Compound; Space group; Method; Electronic part of the relative permittivity at the r²SCAN level
orthorhombic Zr3TiSn4O12; #74; ML-r²SCAN; 5.89